A fitted model's guesses for known or invented materials (not simulated directly)

## Y5ZnAsP5Rh6 in I4/mmm
ML-DFT (r2SCAN) results
plasma frequency: 2.94 eV

## Y6FeGa2 in P-62m
ML-DFT (r2SCAN) results
plasma frequency: 1.88 eV

## Y6Mg23Rh in Fm-3m
ML-DFT (r2SCAN) results
plasma frequency: 2.38 eV

## PtBe4Al in P1
ML-DFT (r2SCAN) results
plasma frequency: 3.50 eV

## CaIrAl4 in Pmma
ML-DFT (r2SCAN) results
plasma frequency: 3.74 eV

## MgZr5Zn3 in P63/mcm
ML-DFT (r2SCAN) results
plasma frequency: 2.49 eV

## Hf4TlC2Bi3 in Amm2
ML-DFT (r2SCAN) results
plasma frequency: 4.32 eV

## Cd2Pt2Si in C2/c
ML-DFT (r2SCAN) results
plasma frequency: 4.41 eV

## Ba2Pd6PtAl in C2/m
ML-DFT (r2SCAN) results
plasma frequency: 2.68 eV

## Y5CoIr2 in P-4m2
ML-DFT (r2SCAN) results
plasma frequency: 1.98 eV

## AuNi6Al5 in Immm
ML-DFT (r2SCAN) results
plasma frequency: 5.71 eV

## Ta4Mo in I4/m
ML-DFT (r2SCAN) results
plasma frequency: 6.45 eV

## Hf3Te in P1
ML-DFT (r2SCAN) results
plasma frequency: 1.45 eV

## ordered Hf0.2Zr0.8Fe in P3m1
ML-DFT (r2SCAN) results
plasma frequency: 2.71 eV

## Ni2Ag6P5 in I4/mmm
ML-DFT (r2SCAN) results
plasma frequency: 3.79 eV

## Ti3ScC3 in Cmcm
ML-DFT (r2SCAN) results
plasma energy in r2SCAN: 2.69 eV

## La5Mg4Ag4 in I4/m
ML-DFT (r2SCAN) results
plasma frequency: 2.50 eV

## Ce2ZrAl2Ni8 in P2_1/m
ML-DFT (r2SCAN) results
plasma frequency: 2.06 eV

## TiWB4 in Immm
ML-DFT (r2SCAN) results
plasma frequency: 7.16 eV

## Be17Ga3Co6Os2Pb3 in Fm-3m
ML-DFT (r2SCAN) results
plasma frequency: 2.70 eV

## Sr3Ag2Zn9 in Immm
ML-DFT (r2SCAN) results
plasma frequency: 4.29 eV

## BaSrCuS3 in Cmcm
ML-r²SCAN+rVV10 results
plasma frequency: 1.55 eV

## ONiSb in P213
ML-r²SCAN+rVV10 results
plasma frequency: 2.83 eV

## CaTiRh in P4/nmm
ML-DFT (r2SCAN) results
plasma frequency: 2.78 eV